Rough figures, taken from calculations and perturbed at random

4H-SiC, Al substituting for Si paired with B in place of one C atom
functional: approximate HSE06
binding energy (attraction positive) for Al_Si(-1) + B_C(-1) → Al_Si–B_C(-2): -1.07 eV